Machine-learning estimates, not calculations

compound; symmetry; case; method; remark; result
cubic BAs; F-43m; C substituting for As next to Ti replacing a B atom; estimated HSE06; -; binding energy for all-neutral constituents 2.23 eV
β-Ga2O3; C2/m; substitutional I on the O site and Ta substituting for Ga on neighbouring sites; ML-HSE06; -; fixed-charge binding energy (q = +3) -0.96 eV
diamond; -; S on C's site next to interstitial Cu; ML-predicted HSE06; -; binding energy associated with S_C(+1) + Cu_i(0) → S_C–Cu_i(+1) 2.28 eV
diamond cubic Si; Fd-3m; nearest-neighbor pair of a Zn_Si substitution and substitutional antimony on the silicon sublattice; estimated HSE06; -; fixed-charge binding energy for Sb_Si(+1) + Zn_Si(-1) → Sb_Si–Zn_Si(0) 0.87 eV
InGaZnO4; P2/m; Fe_Zn-Na_i pair, an ordered alloy; estimated HSE06; -; pair binding energy (Fe_Zn(0) + Na_i(+1) → Fe_Zn–Na_i(+1)) 0.11 eV
sapphire (Al2O3); -; substitutional As impurity at the O site neighboring an interstitial vanadium atom; ML-HSE06; -; binding energy Eb (Fermi energy at the conduction band edge, > 0 is attractive) 0.58 eV
wurtzite AlN; P63mc; complex of substitutional Be on the Al site and Mo occupying one Al site at nearest-neighbour separation; estimated HSE06; shallow levels aren't counted; +1/0 ionization level above the VBM 2.44 eV
HfZrO4; Pc; K substituting for Zr adjacent to a single B atom replacing Hf, an ordered alloy; ML-predicted HSE06; shallow levels aren't counted; location of ε(-2/-4) above the valence band edge 2.28 eV
fluorite CaF2; -; Te_F-Cu_i complex; ML-predicted HSE06; shallow levels aren't counted; +3/+2 thermodynamic level (from VBM) 2.62 eV
zinc-blende GaAs; -; Ge_Ga-Nb_Ga pair; estimated HSE06; shallow levels aren't counted; +2/+1 ionization level above the VBM 0.42 eV
cubic Sc2O3; Ia-3; single Zr atom replacing Sc as a nearest neighbour of substitutional Ge on the Sc site; estimated HSE06; shallow levels aren't counted; energy of the +2/0 transition above the valence band top 3.74 eV
baddeleyite (ZrO2); -; first-neighbour pair formed by F on the O sublattice and interstitial N; ML-predicted HSE06; shallow levels aren't counted; (-1/-2) level measured from the valence band maximum 4.95 eV
CuAu-I ordered InGaAs2; -; Nb on In's site next to Ti on In's site, an ordered alloy; ML-estimated HSE06; -; association energy for Nb_In(0) + Ti_In(+1) → Nb_In–Ti_In(+1) 0.07 eV
monoclinic HfO2; -; C on O's site next to interstitial Co; ML-predicted HSE06; shallow levels aren't counted; -2/-3 thermodynamic level (from VBM) 5.48 eV
hafnon (HfSiO4); -; As on O's site next to Ta on Si's site; estimated HSE06; -; energy gain upon As_O(-1) + Ta_Si(+1) → As_O–Ta_Si(0) 1.08 eV
rhombohedral LaAlO3; -; Ge_Al-Sr_Al complex; ML-predicted HSE06; -; fixed-charge binding energy (q = -1) 0.02 eV
β-Si3N4; P63/m; Nb replacing a Si atom paired with a N interstitial; estimated HSE06; -; fixed-charge binding energy for Nb_Si(0) + N_i(-1) → Nb_Si–N_i(-1) 1.9 eV
c-BN; -; Sn on B's site next to interstitial Li; ML-HSE06; -; binding energy (positive if they attract) (Fermi level at the valence band's top) -0.54 eV
3C-SiC; -; first-neighbour pair formed by Cl at a site normally held by C and the Li_i defect; surrogate HSE06; -; energy released by the reaction Cl_C(+1) + Li_i(+1) + 2 e⁻ → Cl_C–Li_i(0) 0.38 eV
quartz-type GeO2; -; nearest-neighbor pair of a vacant germanium site and copper on the germanium site; ML-predicted HSE06; -; binding energy (positive if they attract) (Cu_Ge(-1) + v_Ge(-2) → Cu_Ge–v_Ge(-3)) 1.11 eV
anatase (TiO2); -; interstitial N atom next to one H atom in an interstitial position; ML-HSE06; -; binding energy (attraction positive) for H_i(+1) + N_i(+2) → H_i–N_i(+3) 0.01 eV
YOF; -; interstitial As atoms [-1], rhombohedral; ML-estimated r2SCAN; -; hopping barrier for long-range diffusion 1.12 eV
wurtzite ZnO; -; substitutional Be on the Zn site and a single Li atom replacing Zn side by side; ML-predicted HSE06; -; defect-pair binding energy for Be_Zn(0) + Li_Zn(0) → Be_Zn–Li_Zn(0) 0.52 eV
B1 MgO; -; F_i-N_i pair; ML-estimated HSE06; -; defect-pair binding energy for F_i(0) + N_i(+2) → F_i–N_i(+2) 1.88 eV